Estimates, from a fitted model

Columns: ML-estimated enthalpy of formation [eV per atom]; ML-estimated heat conductivity [W/(m K)]
Na4Mg23 is 0.02 70
Ca3TeC3 is -0.61 3.33
SiHg4Te6 is -0.17 0.58
Nd4As2S3 is -2.08 2.00
KBrO2F2 is -1.14 0.84
H2O13Zr6 is -3.41 3.25
V2Si2S is -0.70 7.6
Cs2RbNdCl6 is -2.46 0.63
K2MoO3 is -1.98 2.85
SmP3C3S13NCl [Cc] is -0.44 1.21
MoN3Na3 [Cc] is -0.47 3.98
LiSn3 is -0.22 45.6
triclinic RbSnS3 [No. 2] is -0.85 1.07
NaTe is -0.80 0.98
CrCu2 is 0.09 32.5
Rb2NaErBr6 is -2.11 0.63
CuRu2 is 0.11 51
MnCo is -0.15 56
ditungsten nitride is -0.18 28.5
LaSbS is -1.75 12.2
Te2PbO5 is -1.18 1.34
Fe8Ga41 is -0.15 10.4
orthorhombic Li2I [No. 63] is -1.01 11.1
Ba7Bi4O19 is -2.06 1.49